Estimates from a network trained on simulations for materials that may not exist (not simulated directly):

Task: estimate the ML-r²SCAN result for YHf2B6 (P6/mmm).
Answer: bulk modulus 224 GPa

Q: What does ML-r2SCAN+rVV10 give for Ta₂Mn₂Sn₄Te₁₁Se (P2/m, #10)?
A: The bulk modulus is 30.5 GPa.